Calculated results with some random noise added

The Si monovacancy directly beside one Se atom in place of a host Si atom in silicon was studied in approximate HSE06 (remark: at or just beyond a band edge in HSE06), where its energy of the +2/+1 transition above the valence band top equals -0.23 eV.